Predictions of a model fitted to DFT (not first-principles results):

| formula | theory | remark | predicted Tauc gap [eV] |
|---|---|---|---|
| amorphous Si79Y13B8 oxide | ML-r²SCAN with HSE06's shift | a learned potential made the glass; this method failed a lab check | 6.8 |